Surrogate-model predictions

Task: estimate the surrogate HSE06 result for the 1NN complex of substitutional Al on the Ge site with Cd occupying one Ge site in quartz-type GeO2 (remark: shallow levels aren't counted).
Answer: transition level below conduction band (+2/+1) 5.37 eV